Estimates only: a machine-learned model predicted what each named method would give, and no value below is a calculation or measurement. Some random noise has been added.

For a system consisting of substitutional selenium sitting between the V3Si (A15) film and the Ge(110) surface (remark: an idealized interface), the ML-predicted r²SCAN dopant segregation energy is -2.3 eV.
For a system consisting of an interstitial cobalt atom at the junction of HfB2 (AlB2 type) and Si(100) (remark: an idealized interface), the ML-predicted r²SCAN dopant segregation energy (positive if the dopant prefers the semiconductor interior to every interface site) is -2.92 eV.
The short answer is that the ML-predicted r²SCAN energy of segregation (dopant at the optimal interface site minus dopant in the semiconductor) for an interface between a-Zr0.8Sc0.2O1.9 and Ge(100) containing a single silver interstitial (remark: an idealized interface; a learned potential made the glass) is about -1.92 eV.
If ML-predicted r²SCAN is used for the silver interstitial at the interface of Gd5Si3 (relaxed from COD 1533596) on Si(111) (remark: an idealized interface), the resulting interface segregation energy is -2.81 eV.
Q: What is the ML-predicted r²SCAN segregation energy (minimum dopant energy over interface sites minus its energy within the semiconductor) for one tin atom in place of a host Ge atom located at the Ge(100)/Lu5Si3 boundary (remark: an idealized interface)? A: about -0.04 eV.
ML-predicted r²SCAN predicts the interfacial segregation energy (energy at the preferred interface site, taking the semiconductor interior as zero) for the Ta5Si3/Ge(100) interface with an interstitial aluminum atom (remark: an idealized interface) to be -2.6 eV.
For a single fluorine interstitial at the interface that Si(100) forms with Mo3Ga (remark: an idealized interface), we find the ML-predicted r²SCAN segregation energy (minimum dopant energy over interface sites minus its energy within the semiconductor) to be -1.4 eV.
The predicted segregation energy (energy change on moving the dopant from inside the semiconductor to its most stable interface site) for boron at a site normally held by Si at the interface that Si(111) forms with TiCr2 (remark: an idealized interface), using ML-predicted r²SCAN, is -0.6 eV.
The table lists the ML-predicted r²SCAN segregation energy (energy change on moving the dopant from inside the semiconductor to its most stable interface site) for an interstitial ruthenium atom sitting between the Ta (bcc) film and the Si(110) surface (remark: an idealized interface) as -3.33 eV.
The ML-predicted r²SCAN data give the segregation energy (minimum dopant energy over interface sites minus its energy within the semiconductor) for an interface between a-Y0.9Hf0.1O1.55 and SiGe3(001) containing magnesium on the Si sublattice (remark: an idealized interface; a learned potential made the glass) as -1.42 eV.
This section concerns the lithium interstitial at the junction of Os and Si(111) (remark: an idealized interface), whose bulk-to-interface segregation energy in ML-predicted r²SCAN is about -0.2 eV.
The short answer is that the ML-predicted r²SCAN segregation energy (best interface site versus semiconductor bulk, negative values favour pile-up) for tungsten at an interstitial site at the buried interface of Cr-covered Ge(100) (remark: an idealized interface) is -3.9 eV.
In this work, the segregation energy (negative when the best interface site is more stable than a site inside the semiconductor) for the As_Ge substitutional defect at the interface of Nb3Ga (relaxed from COD 1522559) on Ge(110) (remark: an idealized interface) at the ML-predicted r²SCAN level is about -1.2 eV.
